Approximate values from a learned model (not calculations).

| Compound | Space group | Method | Longitudinal elastic wave velocity (vl) [km/s] |
|---|---|---|---|
| Ba2GeO4 | No. 70 | ML-r2SCAN | 4.3 |